We used a machine-learned model to estimate what the named method would give for every value below; these are not calculations or measurements. Some random noise has been added.

The ML-predicted r2SCAN result for the interfacial segregation energy of an extra Sc atom between lattice sites at the Ge(001) face beneath a layer of amorphous SiO2 (remark: an idealized interface; a learned potential made the glass) is about -3.71 eV.
Using ML-predicted r2SCAN, we find that the interface segregation energy (referenced to the dopant inside the semiconductor, negative if the best interface site attracts it) for an interface between Pd5In3 (relaxed from COD 1539292) and Si(111) containing substitutional S on the Si site (remark: an idealized interface) is -1.68 eV.
In this work, the segregation energy for the Ni interstitial at the boundary between Ge(001) and a film of PtGe2 (remark: an idealized interface) at the ML-predicted r2SCAN level is -2.2 eV.
Entry for a single Ga atom replacing Si in the interfacial region of NbRh3/Si(001) (remark: an idealized interface): ML-predicted r2SCAN segregation energy (final minus initial energy as the dopant leaves the semiconductor interior for the best interface site) = -0.8 eV.
For an interface between Sb and Si(110) containing an interstitial Zn atom (remark: an idealized interface), the ML-predicted r2SCAN solute segregation energy (energy with the dopant at its preferred interface site less that with it in the semiconductor) is -2.2 eV.
Modelling substitutional Zn located at the Si(111)/BeAu boundary (remark: an idealized interface) with ML-predicted r2SCAN, one finds that the segregation energy per dopant atom is -1.7 eV.
We report the ML-predicted r2SCAN segregation energy (best interface site versus semiconductor bulk, negative values favour pile-up) for an interface between TiAl and Si(001) containing Sn occupying one Si site (remark: an idealized interface) as -0.47 eV.
The ML-predicted r2SCAN value of the segregation energy (dopant energy at the best interface site minus that inside the semiconductor) for the Co interstitial at an interface site in the Zr5Ge3 (Mn5Si3 type)/SiGe(110) stack (remark: an idealized interface) is -1.61 eV.
We report the ML-predicted r2SCAN solute segregation energy (energy with the dopant at its preferred interface site less that with it in the semiconductor) for interstitial N at the buried interface of Pt2Si (ThH2 type)-covered Si(111) (remark: an idealized interface) as about -1.0 eV.
For the segregation energy of an interstitial Cr atom at the Si(111) face beneath a layer of CoSi (remark: an idealized interface), ML-predicted r2SCAN yields -2.14 eV.
Modelling S occupying one Ge site at the Y/Ge(001) interface (remark: an idealized interface) with ML-predicted r2SCAN, one finds that the interface segregation energy (referenced to the dopant inside the semiconductor, negative if the best interface site attracts it) is -4.23 eV.
We report the ML-predicted r2SCAN interface segregation energy for Au at an interstitial site located at the Si(001)/amorphous Sc0.9Hf0.1O1.55 boundary (remark: an idealized interface; a learned potential made the glass) as -1.8 eV.
The ML-predicted r2SCAN data give the dopant segregation energy (best interface site relative to the semiconductor interior, negative if the interface is preferred) for interstitial Cr sitting between the Ti5Ge3 film and the Ge(001) surface (remark: an idealized interface) as -2.9 eV.
For Hf at an interstitial site at the interface that Si(001) forms with amorphous CaO (remark: an idealized interface; a learned potential made the glass), the ML-predicted r2SCAN best-site segregation energy is -4.5 eV.
This section concerns ScPt3 on Si(001) with interstitial Zr at the interface (remark: an idealized interface), whose segregation energy per atom (most stable interface position minus a position inside the semiconductor) in ML-predicted r2SCAN is -2.5 eV.
